Machine-learning estimates, not calculations

ML-predicted HSE06 gives an extra O atom between lattice sites as a nearest neighbour of the Cu interstitial in baddeleyite-type HfO2 a binding energy (positive if they attract) (Cu_i(+2) + O_i(+1) → Cu_i–O_i(+3)) of -0.01 eV. estimated HSE06 predicts that F on O's site next to La on Si's site in orthorhombic Si2N2O has an association energy for F_O(+1) + La_Si(+1) → F_O–La_Si(+2) of 0.77 eV. ML-HSE06 predicts that Mo on Ga's site next to N on As's site in zinc-blende GaAs has a pair binding energy (Mo_Ga(-1) + N_As(0) → Mo_Ga–N_As(-1)) of 0.56 eV. estimated HSE06 gives P on O's site next to a vacancy of O in monoclinic ZrO2 a pair binding energy at total charge -2 of 0.19 eV. estimated HSE06 predicts that the Cu_i-F_i pair in α-Al2O3 has a charge-conserving binding energy for Cu_i(+3) + F_i(0) → Cu_i–F_i(+3) of 0.31 eV. ML-estimated HSE06 gives O at a N site next to an extra, interstitial Ga atom in wurtzite GaN a pair binding energy for a Fermi level at mid-gap of -1.09 eV. estimated HSE06 gives the nearest-neighbour pair of a single Sb atom replacing Ti and the Ti monovacancy in rutile TiO2 a neutral binding energy of 1.87 eV. ML-HSE06 gives K at an interstitial site paired with the Li_i defect at nearest-neighbour distance in c-Si a binding energy (positive if they attract) (K_i(+1) + Li_i(+1) → K_i–Li_i(+2)) of -0.27 eV.